Estimated by a model fitted to DFT

{"compound": "Pm-3m SrHg(100) on Fm-3m Ar(110)", "method": "ML-r²SCAN+rVV10", "remark": "this method failed a lab check: work of separation", "ideal work of separation (W_sep) [J/m^2]": 0.12}
{"compound": "monoclinic Nb₂Se₃(101̄) on hexagonal BaAgSb(0001)", "method": "ML-r²SCAN+rVV10", "remark": "this method failed a lab check: work of separation", "ideal work of separation (W_sep) [J/m^2]": 0.63}
{"compound": "delafossite-structured PtCoO₂(112̄0) covered by In(101)", "method": "ML-r²SCAN+rVV10", "remark": "this method has passed no lab check, and failed one on pairs that react", "separation work [J/m^2]": 2.06}
{"compound": "orthorhombic LaYO₃(100) on β-ThCl₄(101)", "method": "ML-r²SCAN+rVV10", "ideal work of separation (W_sep) [J/m^2]": 1.25}
{"compound": "oP₁₀-CrB₄(001) on tetragonal Bi₂O₂Te(112)", "method": "ML-r²SCAN+rVV10", "remark": "this method failed a lab check: work of separation", "ideal work of separation (W_sep) [J/m^2]": 1.34}
{"compound": "Imm2 Cu2GeTe3(101) on P-3m1 CaMg2Bi2(0001)", "method": "ML-r²SCAN+rVV10", "remark": "this method failed a lab check: work of separation", "ideal work of separation (W_sep) [J/m^2]": 0.76}
{"compound": "hexagonal LaGa₂(101̄1) on hexagonal Sr(0001)", "method": "ML-r²SCAN+rVV10", "ideal work of separation (W_sep) [J/m^2]": 1.44}
{"compound": "cubic LaTe(100) on triclinic Fe₃Al₂Si₃(001)", "method": "ML-r²SCAN+rVV10", "remark": "this method failed a lab check: work of separation", "ideal work of separation (W_sep) [J/m^2]": 1.92}
{"compound": "B35 CoSn(0001) on β-Zr₂N₂S(0001)", "method": "ML-r²SCAN+rVV10", "remark": "this method failed a lab check: work of separation", "ideal work of separation (W_sep) [J/m^2]": 2.4}
{"compound": "Pmmn Cu3Al(001) on P63/mmc ZrNi3(10-11)", "method": "ML-r²SCAN+rVV10", "ideal work of separation (W_sep) [J/m^2]": 4.07}
{"compound": "Ti-ended Mn5Si3-structured Ti₅Si₃(101̄1) covered by Ni(001)", "method": "ML-r²SCAN+rVV10", "remark": "this method has passed no lab check, and failed one on pairs that react", "separation work [J/m^2]": 4.48}
{"compound": "RuAl(110) on Nb2O5(110) (B-type pentoxide structure)", "method": "ML-r²SCAN+rVV10", "remark": "this method failed a lab check: a work of adhesion's change between two substrates", "separation work [J/m^2]": 1.33}